trigonal Ho$_{2}$ZrN$_{3}$ (holmium zirconium nitride) in P-3m1
functional: ML-r2SCAN
intrinsic resistivity at 300 K: 18.1 uOhm cm

PdGaS in P213
functional: ML-r2SCAN
intrinsic resistivity at 300 K: 68 uOhm cm

tetragonal YPtGe (yttrium platinum germanide) in I4$_{1}$md
functional: ML-PBEsol + SOC
intrinsic resistivity at 300 K: 66 uOhm cm

Sc3Hf3C5 in C2/m
functional: ML-r2SCAN
intrinsic resistivity at 300 K: 25.3 uOhm cm

tetragonal intermetallic CoIn$_{3}$ in P4$_{2}$/mnm
functional: ML-PBEsol
intrinsic resistivity at 300 K: 48 uOhm cm

cubic platinum silicide (PtSi) in Pm-3m
functional: ML-r2SCAN
intrinsic resistivity at 300 K: 39.4 uOhm cm

hexagonal intermetallic Cd$_{2}$Fe$_{8}$Ru$_{9}$ in P6/mmm
functional: ML-PBEsol
intrinsic resistivity at 300 K: 69 uOhm cm

rhombohedral ZrSi$_{2}$Ni$_{9}$ in R-3m
functional: ML-r2SCAN
intrinsic resistivity at 300 K: 31.0 uOhm cm

tetragonal intermetallic Y$_{2}$HgCu$_{2}$ in P4/mbm
functional: ML-r2SCAN
intrinsic resistivity at 300 K: 44.2 uOhm cm

orthorhombic intermetallic LuNiZn$_{2}$ in Cmcm
functional: ML-r2SCAN
intrinsic resistivity at 300 K: 20.4 uOhm cm

tetragonal AuRhP (gold rhodium phosphide) in P4/nmm
functional: ML-r2SCAN
intrinsic resistivity at 300 K: 32.4 uOhm cm

tetragonal MgZn$_{2}$Si$_{2}$ (magnesium zinc silicide) in I4/mmm
functional: ML-r2SCAN
intrinsic resistivity at 300 K: 20.5 uOhm cm

monoclinic intermetallic NaSr$_{2}$Al$_{6}$Pt in Cm
functional: ML-PBEsol
intrinsic resistivity at 300 K: 30.0 uOhm cm

monoclinic ZrTiSi$_{2}$ (zirconium titanium silicide) in P2$_{1}$/m
functional: ML-r2SCAN
intrinsic resistivity at 300 K: 22.1 uOhm cm

hexagonal ScMnGe (scandium manganese germanide) in P-62m
functional: ML-PBEsol
intrinsic resistivity at 300 K: 144 uOhm cm

CaLaY2Ag2 in Cmmm
functional: ML-r2SCAN
intrinsic resistivity at 300 K: 81 uOhm cm

orthorhombic Ce$_{9}$Y$_{3}$Sn$_{4}$N$_{4}$ (cerium yttrium tin nitride) in Immm
functional: ML-r2SCAN
intrinsic resistivity at 300 K: 112 uOhm cm

tetragonal MnCu$_{14}$Ge (manganese copper germanide) in P4/mmm
functional: ML-r2SCAN
intrinsic resistivity at 300 K: 8.8 uOhm cm

Y2Ru3Sn5 in Cmc21
functional: ML-r2SCAN
intrinsic resistivity at 300 K: 93 uOhm cm

monoclinic intermetallic La$_{8}$Zn$_{2}$Sn in C2/m
functional: ML-PBEsol + SOC
intrinsic resistivity at 300 K: 175 uOhm cm

monoclinic intermetallic Th$_{2}$NiIr in P2$_{1}$/m
functional: ML-r2SCAN
intrinsic resistivity at 300 K: 16.6 uOhm cm

La2Sc5Mn5Ge4B4 in I-42m
functional: ML-r2SCAN
intrinsic resistivity at 300 K: 174 uOhm cm

cubic intermetallic Sr$_{2}$Sc$_{3}$InNi$_{8}$ in Fd-3m
functional: ML-PBEsol
intrinsic resistivity at 300 K: 44.9 uOhm cm

tetragonal CrNi$_{6}$Sb$_{3}$Pt$_{6}$ in P4/mmm
functional: ML-PBEsol
intrinsic resistivity at 300 K: 32.0 uOhm cm

tetragonal intermetallic Ca$_{8}$Co in I4/mmm
functional: ML-PBEsol
intrinsic resistivity at 300 K: 24.7 uOhm cm

tetragonal ScVN$_{2}$ (scandium vanadium nitride) in I4$_{1}$/amd
functional: ML-r2SCAN
intrinsic resistivity at 300 K: 60 uOhm cm

orthorhombic Ca$_{11}$Al$_{2}$N$_{3}$ (calcium aluminum nitride) in Cmcm
functional: ML-r2SCAN
intrinsic resistivity at 300 K: 51 uOhm cm

cubic AuNiSi (gold nickel silicide) in P2$_{1}$3
functional: ML-PBEsol + SOC
intrinsic resistivity at 300 K: 36.1 uOhm cm

tetragonal NpSiSe in P4/nmm
functional: ML-r2SCAN
intrinsic resistivity at 300 K: 49 uOhm cm

trigonal Sb$_{2}$Mo$_{4}$Rh$_{3}$ in P-3m1
functional: ML-r2SCAN
intrinsic resistivity at 300 K: 69 uOhm cm

Y2Ir2Ga in Immm
functional: ML-r2SCAN
intrinsic resistivity at 300 K: 43.4 uOhm cm

hexagonal intermetallic SrCaAg$_{6}$ in P-6m2
functional: ML-r2SCAN
intrinsic resistivity at 300 K: 9.7 uOhm cm